Estimates, from a fitted model

ML-estimated mean atomic volume [Å³]:
Ca3 Cr1 P3 22.0
Eu3 Na4 Sb4 31.3
S4 Si1 Sm1 Tl1 24.6
W3Zn2H10C2O20 [P-1] 10.70
InH<sub>2</sub>C<sub>2</sub>Br<sub>3</sub>N 20.6
monoclinic Bi2 In1 K3 [No. 14] 39.4
Fe4 Sc1 Si2 12.91
In3Pt5 17.61
Na2 Te3 Zr1 29.7
Al1 Ba1 Na1 Ni2 Se5 23.2
KScP2S7 24.4
Al1 Cu1 Mg2 S4 20.4
Li3 Ni4 Sb5 Sr2 20.6
Rb2CoFeF7 15.05
Cu1 F3 Gd1 13.30
monoclinic As1 F6 I2 Se1 [No. 15] 21.4
SrZnSbF 22.0
B1 F6 Tl1 13.74
Cl6 Mn6 Na1 21.4
Cu2AsS3 18.85
O6 Pt12 Se1 13.79
Cs2RbCo2Pd5F25 15.41
Cu1 H4 I4 O2 Rb2 24.8
Cl1 Er2 La1 O4 16.69
H1 K2 O8 Tb1 V2 15.13
Fe3 K3 O16 Si5 13.54
Al2 O19 Sc6 Zn7 11.59
Ho3 Ni13 Si4 Sn3 14.37
C<sub>5</sub>H<sub>5</sub>N<sub>4</sub>Pt 12.08
As5 K3 O20 Ti3 14.49
monoclinic Bi1 Ca1 K1 O8 P2 [No. 15] 13.95
Cs4 Hf3 S14 28.7